Rough figures, taken from calculations and perturbed at random.

Evaluating the binding energy (positive if they attract) (Fermi level at the valence band's top) for the C-N pair (C_Si–N_O) in quartz (O2Si) (P3221) (remark: C_Si–N_O(+2) has rearranged away from the named sites) with approximate DFT-HSE06 gives about 2.18 eV.
According to approximate DFT-HSE06, the binding energy (positive if they attract) (N_O(-1) + P_Si(-1) → N_O–P_Si(-2)) for the N-P pair (N_O–P_Si) in low quartz (O2Si) (remark: the host may rearrange around N_O–P_Si(-2)) equals about -0.14 eV.
This section concerns Si on Al's site next to Ti on Al's site in wurtzite AlN (P63mc), whose binding energy (positive if they attract) (Si_Al(+1) + Ti_Al(-1) + e⁻ → Si_Al–Ti_Al(-1)) in approximate DFT-HSE06 is 0.64 eV.
Method: approximate DFT-HSE06; property: binding energy (positive if they attract) (As_C(+1) + N_C(-1) → As_C–N_C(0)); structure: the As-N pair (As_C–N_C) in diamond (C); value: 2.36 eV.
For the Ti-vacancy pair (Ti_Mo–V_Mo) in molybdenite (MoS2) (P63/mmc), we find the approximate DFT-HSE06 binding energy (positive if they attract) (Ti_Mo(0) + v_Mo(0) → Ti_Mo–v_Mo(0)) to be about 1.06 eV.
Next is P on Si's site next to a vacancy of Zr in ZrSiO4 (I41/amd) (remark: the host may rearrange around P_Si–v_Zr(+1); P_Si–v_Zr can rearrange into a lower defect; the host may rearrange around v_Zr(0)), where approximate DFT-HSE06 puts the binding energy (positive if they attract) (P_Si(+1) + v_Zr(0) → P_Si–v_Zr(+1)) at about 0.65 eV.
System: Ge on C's site next to a vacancy of C in C (Fd-3m); functional: approximate DFT-HSE06; binding energy (positive if they attract) (Fermi level at the valence band's top): 5.43 eV.
Our approximate DFT-HSE06 estimate of the binding energy (positive if they attract) (Fermi level at mid-gap) for the B-Ga pair (B_Si–Ga_Si) in diamond cubic Si (Fd-3m) is about -0.3 eV.
